{"formula": "amorphous S64Zn24Ga12 oxide", "xc": "ML-DFT (r2SCAN)", "remark": "a learned potential made the glass", "low-frequency dielectric constant": 6.47}
{"formula": "amorphous Hf0.78Zr0.12Ta0.06Si0.04O2.03", "xc": "ML-DFT (r2SCAN)", "remark": "a learned potential made the glass", "low-frequency dielectric constant": 19.1}
{"formula": "amorphous In0.43Sn0.3Hf0.19Ga0.08O1.75", "xc": "ML-DFT (r2SCAN)", "remark": "a learned potential made the glass", "low-frequency dielectric constant": 16.0}
{"formula": "amorphous Hf65Se21Na14 oxide", "xc": "ML-DFT (r2SCAN)", "remark": "a learned potential made the glass", "low-frequency dielectric constant": 15.2}